Machine-learning estimates, not calculations

ML-HSE06 gives I on O's site next to N on O's site in monoclinic HfO2 a defect-pair binding energy for I_O(-1) + N_O(-1) → I_O–N_O(-2) of 0.18 eV.